Surrogate-model predictions

With ML-predicted r²SCAN+rVV10, we obtain for body-centered cubic V(110)/rhombohedral double perovskite Ba2BiSbO6(10-14) (remark: this method failed a lab check: work of separation) a separation work of 4.09 J/m².

Calculations on orthorhombic MgSiN2(120)/hexagonal AlN(10-10) with ML-predicted r²SCAN+rVV10 yield a separation work of 4.74 J/m².

Calculations on P6/mmm TiB2(10-12) on F-43m BeSe(110) with ML-predicted r²SCAN+rVV10 (remark: this method failed a lab check: work of separation) yield a separation work of 1.63 J/m².

With ML-predicted r²SCAN+rVV10, we obtain for CsCl-type HoRh(100)/half-Heusler YPtSb(100) (remark: this method failed a lab check: work of separation) a separation work of 2.98 J/m².

Calculations on orthorhombic Ru2Si(001)/MgCu2-type ZrW2(110) with ML-predicted r²SCAN+rVV10 yield a separation work of 5.74 J/m².

With ML-predicted r²SCAN+rVV10, we obtain for P63/mmc Zr2InN(0001) on Fdd2 Y3Ge5(001) a separation work of 3.61 J/m².

With ML-predicted r²SCAN+rVV10, we obtain for tetragonal Nb3B2(110)/tetragonal MoB(001) a separation work of 4.99 J/m².

With ML-predicted r²SCAN+rVV10, we obtain for cubic ZrRh3(111)/orthorhombic Al2TiO5(010) (remark: this method failed a lab check: work of separation) a separation work of 1.55 J/m².

Calculations on Fm-3m CoSi2(111) on R3m Ga3PO7(11-20) with ML-predicted r²SCAN+rVV10 (remark: this method failed a lab check: work of separation) yield a separation work of 2.16 J/m².

With ML-predicted r²SCAN+rVV10, we obtain for tetragonal Fe2B(101)/trigonal La2O2Se(01-11) (remark: this method failed a lab check: work of separation) a separation work of 1.62 J/m².

Calculations on I4/mmm TiH2(101) on P6/mmm SrPd5(11-21) with ML-predicted r²SCAN+rVV10 yield a separation work of 2.57 J/m².

Calculations on monoclinic NbAs2(001)/cubic Cu3TaSe4(110) with ML-predicted r²SCAN+rVV10 (remark: this method failed a lab check: work of separation) yield a separation work of 1.14 J/m².

Calculations on orthorhombic CaAg(111)/cubic Xe(100) with ML-predicted r²SCAN+rVV10 (remark: this method failed a lab check: work of separation) yield a separation work of 0.14 J/m².

Calculations on tetragonal NbP(101)/α-Tl(10-10) with ML-predicted r²SCAN+rVV10 yield a separation work of 1.48 J/m².

Calculations on Al(111) on SrMoO4(112) (scheelite structure) with ML-predicted r²SCAN+rVV10 (remark: this method failed a lab check: a work of adhesion's change between two substrates) yield an ideal work of separation (W_sep) of 0.7 J/m².

Calculations on MgCu2-type HfMo2(110)/tetragonal MoO2(100) with ML-predicted r²SCAN+rVV10 yield a separation work of 3.64 J/m².